Rough figures, taken from calculations and perturbed at random

According to approximate HSE, sulfur on a lattice site paired with an interstitial fluorine atom in Ge has a binding energy (positive if they attract) (between neutral defects) of 1.16 eV.
According to approximate HSE, a silicon antisite on the carbon site paired with a vacant carbon site in 4H-SiC (remark: Si_C–v_C can rearrange into a lower defect) has a binding energy (positive if they attract) (Fermi level at mid-gap) of 1.28 eV.